Estimated by a model fitted to DFT

Re on Si's site next to interstitial H in β-Si3N4 (space group P63/m) was studied in ML-predicted HSE, where its complex binding energy (> 0 is attractive) for EF at the CBM equals -0.2 eV. Ag on Ti's site next to Ta on Ti's site in rutile TiO2 (space group P42/mnm) was studied in ML-estimated HSE, where its complex binding energy (> 0 is attractive) for Ag(Ti)³⁻ + Ta(Ti)⁰ -> (Ag(Ti)-Ta(Ti))³⁻ equals 0.07 eV.